# Output of a DFT surrogate for real and hypothetical materials (not simulated directly)

With ML-r²SCAN+rVV10 with HSE06 band edges, we obtain for 1L-BiOBr/Ga(010) (remark: this method failed a lab check) an n-type Schottky barrier of -0.29 eV.